These calculated values have been blurred a little, so none is exact.

Going by approximate HSE06, the binding energy of the complex (> 0 is attractive) for neutral defects for the Si_B-V_N associate in c-BN (remark: v_N can rearrange into a lower defect) should be 5.42 eV.
System: Fd-3m TiW(100) [bcc (100)] on Fm-3m HoTe(100); functional: approximate r²SCAN+rVV10; work per unit area to separate the interface into two free surfaces: 2.2 J/m2.
When the C_B-O_N associate in BN (F-43m) (remark: C_B–O_N(-3) has rearranged away from the named sites; some electrons of C_B–O_N(-3) may be the host's own) is treated with approximate r²SCAN, the metastable (-2/-3) defect level above the top of the valence band is about 4.58 eV.
This section concerns a Σ19(116) grain boundary in W, second form, with H for its roomy atom, whose average segregation energy per defect in approximate r²SCAN is about 1.57 eV.
Entry for substitutional As on Ge or Si sites at the Si0.5Ge0.5/Ge(001) interface (1.55×10¹⁴ per cm²) (remark: the alloy is an ordered stand-in): approximate HSE06 site energy w.r.t. the main interface site (substituting for Ge, 1st Si0.5Ge0.5 atomic layer) = about 0.1 eV.
Approximate HSE06 + SOC | the Si/amorphous Ti0.50Si0.50 interface (sample 15) with Sn in place of Si at site 4 of layer 2 (neighboring atoms: 1 Ti and 4 Si) | ΔSBH for electrons | 0.0 eV
Approximate r²SCAN predicts the work of separation with slabs frozen at the interface geometry for crystalline WC on amorphous ZrO2 with 2 O/nm² between them (remark: a learned potential made the glass) to be 3.14 J/m2.
Modelling vacancy-mediated Ta diffusion on the Rh sublattice in fcc Rh with approximate r²SCAN, one finds that the E_m (3D) is about 2.05 eV.
The segregation energy E_seg from the bulk for silicon contacted by amorphous Co0.50Si0.50 (sample 3) with B in place of Si at site 1 of plane 2 (4 neighboring Si atoms), according to approximate HSE06 + SOC, is about -0.44 eV.
We consider Cr diffusing interstitially in β-N4Si3 (q=+1, unpaired electrons: 5), for which the approximate HSE06 barrier to migration in the [0 0 1] direction is about 0.24 eV.
Turning to B3 aluminum antimonide (100) covered by tetragonal Mn3Ga(001) (remark: this method failed a lab check: a barrier's change between two metals on one substrate), the approximate r²SCAN+rVV10 with HSE06 band edges electron barrier height amounts to 1.28 eV.
